Estimates from a network trained on simulations for possibly hypothetical materials

[ML-r²SCAN] Sc2MoO6 in C2/c, pair of Mo_Sc and Sc_Mo antisite defects, charge: 0: antisite pair formation energy (nearby sites) = 1.71 eV
[ML-r²SCAN] Mo20Al3B6 in Fm-3m, pair of Al_Mo and Mo_Al antisite defects, charge: 0: antisite pair formation energy (nearby sites) = 1.01 eV
[ML-r²SCAN] GeV3S6 in P63/mcm, Ge and V on each other's sites, charge: 0: antisite pair formation energy (nearby sites) = 1.99 eV
[ML-r²SCAN] Ni3Ag in Pm-3m, Ag and Ni on each other's sites, charge: 0: antisite pair formation energy (nearby sites) = -0.12 eV
[ML-r²SCAN] Al3Sn4 in C2/m, Al and Sn on each other's sites, charge: 0: antisite pair formation energy (nearby sites) = 0.24 eV
[ML-r²SCAN] Mg3PdGa10O20 in C2/m, pair of Ga_Pd and Pd_Ga antisite defects, charge: 0: antisite pair formation energy (nearby sites) = 0.27 eV
[ML-r²SCAN] Mo3Pt in Pm-3n, pair of Pt_Mo and Mo_Pt antisite defects, charge: 0: antisite pair formation energy (nearby sites) = 0.77 eV
[ML-r²SCAN] Ag3ScGeO5 in P2/c, pair of Ag_Ge and Ge_Ag antisite defects, charge: 0: antisite pair formation energy (nearby sites) = 3.65 eV